Surrogate-model predictions

estimated HSE06 run on diamond-cubic Ge (Fd-3m), Mo on Ge's site next to Zn on Ge's site finished: association energy (EF at midgap, positive means attraction) = 1.39 eV
ML-predicted HSE06 run on sinoite (disilicon dinitride oxide), complex of Cd replacing Si and Nb replacing Si finished: association energy (Cd(Si)× + Nb(Si)• → (Cd(Si)-Nb(Si))•, positive means attraction) = 0.64 eV
surrogate HSE06 run on 4H-silicon carbide (#186), complex of Ag replacing C and Mg replacing C finished: association energy (Ag(C)× + Mg(C)• → (Ag(C)-Mg(C))•, positive means attraction) = 2.43 eV
ML-predicted HSE06 run on anatase titanium dioxide, complex of Al replacing Ti and the C interstitial finished: association energy (neutral defects, positive means attraction) = 3.31 eV
ML-predicted HSE06 run on diamond cubic silicon, complex of the Mn interstitial and a Si self-interstitial finished: association energy (Mnᵢ• + Siᵢ× → (Mnᵢ-Siᵢ)•, positive means attraction) = 2.3 eV
ML-predicted HSE06 run on carbon (C) (#227), complex of N at a substitutional site and Si at a substitutional site finished: association energy (N(C)• + Si(C)× → (N(C)-Si(C))•, positive means attraction) = 1.14 eV
ML-predicted HSE06 run on h-BN (P63/mmc), Cd on B's site next to interstitial H finished: association energy (neutral defects, positive means attraction) = 4.89 eV
ML-HSE06 run on tetragonal tin monoxide, complex of N replacing O and Sc replacing Sn finished: association energy (EF at the VBM, positive means attraction) = 0.41 eV
ML-estimated HSE06 run on beta-Ga2O3 (C2/m), Ca on Ga's site next to Si on O's site finished: association energy (EF at the CBM, positive means attraction) = -1.01 eV
ML-estimated HSE06 run on alpha-gallium nitride, complex of Ag replacing Ga and a N vacancy finished: association energy (Ag(Ga)′ + V(N)• → (Ag(Ga)-V(N))×, positive means attraction) = 2.26 eV
ML-estimated HSE06 run on antiferrodistortive strontium titanate, complex of the Cl interstitial and an O self-interstitial finished: association energy (Clᵢ′ + Oᵢ′′ → (Clᵢ-Oᵢ)′′′, positive means attraction) = 0.31 eV
ML-predicted HSE06 run on quartz (silica) (#154), complex of the Cu interstitial and the Na interstitial finished: association energy (Cuᵢ′ + Naᵢ′ → (Cuᵢ-Naᵢ)′′, positive means attraction) = -0.01 eV
ML-estimated HSE06 run on ferroelectric orthorhombic hafnium oxide, complex of Al replacing Hf and Be replacing Hf finished: association energy (Fermi level at the host's own trapped hole's level, positive means attraction) = 1.19 eV
ML-estimated HSE06 run on InGaZnO4 (P2/m), Hf on Zn's site next to Sr on In's site, an ordered alloy finished: association energy (EF at the CBM, positive means attraction) = 0.68 eV
ML-predicted HSE06 run on c-boron arsenide, complex of W replacing B and an As self-interstitial finished: association energy (neutral defects, positive means attraction) = 1.87 eV
ML-predicted HSE06 run on alpha-calcium fluoride, complex of O replacing F and the vanadium interstitial finished: association energy (EF at the CBM, positive means attraction) = -0.16 eV